Estimates, from a fitted model

# ML-estimated bandgap [electron volts]
Mo0.6Sb0.4S2: 1.4
As2 Ce1 K3 S8: 2.1
Ba2In0.2Sc0.8SbO6: 4.1
Lu0.53Yb0.47VO4 (lutetium ytterbium vanadium oxide): 3.6
La3ErSe6 (lanthanum erbium selenide): 1.4
Ni0.89Sr0.11MnO3 (nickel strontium manganese oxide): 1.5
Na2 O19 S4 Ta4: 4.1
Rb2.99Cs0.01As (rubidium cesium arsenide): 0.73
K8.46Tl0.54Bi13S24 (potassium thallium bismuth sulfide): 1.3
Sn3MoO6 (tin molybdenum oxide): 2.3
Cs2 Ge2 O7 Pb2: 3.8
Gd1 Na7 Pb1 Se10 Sn2: 1.8
Ge1 Na2 Se4 Zn1: 2.4
KYSi2O6 [P21/c]: 6.8
Cl9 H18 Mg4 N6 Rb1: 6.3
Cu2GeSe1.28S1.72: 1.4